Output of a DFT surrogate for materials that may not exist (not calculations):

rhombohedral MoB2-type MoB2(01−12)/Pb(001) interface / ML-r²SCAN+rVV10 (remark: this method failed a lab check) / ideal work of separation: 1.91 J m⁻²
fluorite-type PbF2(111)/In(101) interface / ML-r²SCAN+rVV10 (remark: this method failed a lab check) / ideal work of separation: 0.41 J m⁻²
Sr-terminated orthorhombic perovskite-type SrHfO3(010)/Ga(010) interface / ML-r²SCAN+rVV10 (remark: this method failed a lab check) / ideal work of separation: 0.97 J m⁻²
Al2O3(01−12) (corundum type)/Ca(111) interface / ML-r²SCAN+rVV10 (remark: this method failed a lab check) / ideal work of separation: 1.46 J m⁻²
scheelite-type SrMoO4(112)/K(110) interface / ML-r²SCAN+rVV10 (remark: this method failed a lab check) / ideal work of separation: 0.59 J m⁻²
MoSi-terminated A15-type Mo3Si(001)/TiN(001) interface / ML-r²SCAN+rVV10 (remark: this method failed a lab check) / ideal work of separation: 2.28 J m⁻²
Os(0001) on CoSi2(111) (fluorite structure) / ML-r²SCAN+rVV10 (remark: this method failed a lab check) / ideal work of separation: 4.35 J m⁻²
CuPd(110) on LaOCl(001) (matlockite structure) / ML-r²SCAN+rVV10 (remark: this method failed a lab check) / ideal work of separation: 0.64 J m⁻²
zircon-type ZrSiO4(101)/Cd(0001) interface / ML-r²SCAN+rVV10 (remark: this method failed a lab check) / ideal work of separation: 0.79 J m⁻²
Al-terminated 211 MAX-type Ti2AlC(0001)/Ce(111) interface / ML-r²SCAN+rVV10 (remark: this method failed a lab check) / ideal work of separation: 2.65 J m⁻²
B-terminated aluminium diboride-type HfB2(0001)/Cu3Au(111) interface / ML-r²SCAN+rVV10 (remark: this method failed a lab check) / ideal work of separation: 3.62 J m⁻²
Ti-terminated aluminium diboride-type TiB2(0001)/Ni(001) interface / ML-r²SCAN+rVV10 (remark: this method failed a lab check) / ideal work of separation: 5.72 J m⁻²
wolframite-type MgWO4(−111)/Zn(0001) interface / ML-r²SCAN+rVV10 (remark: this method failed a lab check) / ideal work of separation: 0.41 J m⁻²
K2NiF4-type Sr2TiO4(001)/Au(111) interface / ML-r²SCAN+rVV10 (remark: this method failed a lab check) / ideal work of separation: 0.82 J m⁻²
olivine-type BeAl2O4(101)/Sn(100) interface / ML-r²SCAN+rVV10 (remark: this method failed a lab check) / ideal work of separation: 0.63 J m⁻²
Pt(111) on N-ended TaN(0001) (tungsten carbide structure) / ML-r²SCAN+rVV10 (remark: this method failed a lab check) / ideal work of separation: 2.61 J m⁻²
olivine-type BeAl2O4(100)/Ir(111) interface / ML-r²SCAN+rVV10 (remark: this method failed a lab check) / ideal work of separation: 1.52 J m⁻²
orthorhombic perovskite-type LaScO3(100)/Fe(110) interface / ML-r²SCAN+rVV10 (remark: this method failed a lab check) / ideal work of separation: 1.80 J m⁻²
lithium niobate-type LiTaO3(11−20)/Cu(111) interface / ML-r²SCAN+rVV10 (remark: this method failed a lab check) / ideal work of separation: 1.02 J m⁻²
Bi(0001) on NaTaO3(010) (orthorhombic perovskite structure) / ML-r²SCAN+rVV10 (remark: this method failed a lab check) / ideal work of separation: 0.28 J m⁻²
Al(111) on LiF(001) (rock salt structure) / ML-r²SCAN+rVV10 (remark: this method failed a lab check) / ideal work of separation: 0.19 J m⁻²
scheelite-type HfGeO4(001)/Cr(110) interface / ML-r²SCAN+rVV10 (remark: this method failed a lab check) / ideal work of separation: 2.31 J m⁻²
Ga-terminated 211 MAX-type Ti2GaC(0001)/Cu3Au(111) interface / ML-r²SCAN+rVV10 (remark: this method failed a lab check) / ideal work of separation: 2.87 J m⁻²
rock salt-type KBr(001)/Mo(110) interface / ML-r²SCAN+rVV10 (remark: this method failed a lab check) / ideal work of separation: 0.47 J m⁻²